Rough figures, taken from calculations and perturbed at random.

The value we adopt for the approximate r²SCAN lowest obtained energy ΔE_min at 4.54 Å defect spacing and charge -2, measured from the closest-pair configuration of the La–Lu complex (La(Hf)–Lu(Hf)) in monoclinic HfO2 (P2_1/c, no. 14) is about -0.16 eV.
We report the approximate HSE06 E(2+/+) - E_VBM for the Mg–Mg complex (Mg(Sc)–Mg(Sc)) in cubic Sc2O3 (Ia-3, no. 206) (remark: the host may rearrange around Mg_Sc–Mg_Sc(+2); the host may rearrange around Mg_Sc–Mg_Sc(+1)) as about 0.13 eV.
As for a Σ5(210) Cu grain boundary with O at interstitial sites 1 and 2 (2-fold supercell), the energy of segregation per defect with approximate r2SCAN (VASP, on a learned potential's structure, mesh ang: 24) comes out at about -0.8 eV.
The entry for substitutional Mg on Ge or Si sites at the Si0.5Ge0.5/Si(111) interface (1.95·10¹⁴ at./cm²) (remark: the alloy is an ordered stand-in) records the approximate r²SCAN impurity energy in bulk Si0.5Ge0.5 relative to bulk silicon as -0.5 eV.
The approximate r2SCAN+rVV10 with HSE06 band edges prediction for the E_F − E_v at the interface of the 1L-PtSe2/Re(10-10) interface (remark: the sheet didn't stay whole; this method failed a lab check: a barrier's change between two contacts, against spectra) is about -0.1 eV.
For Na as an interstitial at the interface of GaAs on Ge(001) (1.55×10¹⁴ per cm²), the interstitial site energy in the bulk-like region of GaAs, referenced to the main interfacial site expected from approximate r²SCAN is 0.23 eV.
Approximate r²SCAN | the bromine interstitial defect at the interface formed by Si0.5Ge0.5 on the (111) face of silicon (0.65·10¹⁴ at./cm²) (remark: another sort of site lies lower; the alloy is an ordered stand-in) | segregation energy relative to bulk silicon | -0.39 eV
The approximate r²SCAN number for the energy change on moving the impurity from the main interface site to a substitutional site in the second atomic layer of Si of an interfacial S_Ge or S_Si defect in the Ge/Si(111) heterostructure (1.95·10¹⁴ at./cm²) is about 0.0 eV.
We report the approximate HSE06 maximum saddle-point energy of jumps in which the solute moves for Si migration by the vacancy mechanism in HfO2 (P21/c, monoclinic, on Hf's site, paired with a vacancy of Hf, charge -4) as about 4.2 eV.
Within the approximate r²SCAN approximation, the E_mig within the (0 0 1) plane for Pd(i) diffusion in ordered zinc blende GaInAs2 (P-4m2, no. 115, neutral charge state) takes the value about 0.26 eV.
The approximate r²SCAN result for the E_mig for 3D diffusion of Cl(i) diffusion in bixbyite In2O3 (Ia-3, no. 206, 1- charge state) is about 1.65 eV.
For reference, the approximate HSE06 metastable E_CBM - E(−/2−) for the B–O complex (B(Si)–O(i)) in beta-Si3N4 (remark: B_Si–O_i can rearrange into a lower defect) is about 1.87 eV.
We consider the B–O complex (B(Si)–O(C)) in 3C-SiC, for which the approximate HSE06 E_b for neutral defects (isolated defects minus complex) is 4.0 eV.
